Rough figures, taken from calculations and perturbed at random

elemental silicon, P<sub>Si</sub>–As<sub>Si</sub> complex; approximate HSE; binding energy (neutral defects, positive means attraction) 0.65 eV
corundum aluminum(III) oxide (R-3c, rhombohedral), diffusion of interstitial F, 1+ charge state; approximate HSE (remark: At the highest saddle the closed shell isn't the lowest electronic state); energy barrier for migration within the (0 0 1) plane 2.88 eV